Surrogate-model predictions

We ran ML-r2SCAN+rVV10 on tetragonal MoO2(001)/TiAl(101) and found that its work of separation is 3.2 J/m². We ran ML-r2SCAN+rVV10 on ThN(111)/Bi(01-12) and found that its work of separation is 2.4 J/m².